compound  symmetry  system  theory  remark  result
PdAg4Au4  I4/mmm  (411) surface  ML-r2SCAN meta-GGA  -  work function φ 4.70 eV
orthorhombic Zr₂WO₁₂P₂  -  C substitutional on O (C(O))  ML-r2SCAN with HSE06 band edges  further charges may be stable  E(+/0) - E_VBM 2.84 eV
AgZn4  C2/m  -  ML-r2SCAN meta-GGA  -  estimated Eg 0.00 eV
C₁₃H₁₈Ta₄O₃Ge  P-1  -  ML-r2SCAN+rVV10  -  mh 8.5 mₑ